Values estimated by a neural network for possibly hypothetical materials (not simulated directly):

Ba3B3Rh9Si2 [P-62m] | ML-r2SCAN | resistivity times mean free path: 24.6 ×10⁻¹⁶ Ω m²